Estimated by a model fitted to DFT

According to ML-estimated r²SCAN+rVV10, Lu (0001) [P63/mmc] on a BaCO3 (001) [Pnma] substrate (remark: this method failed a lab check: work of separation) has an ideal work of separation (W_sep) of 1.01 J m⁻².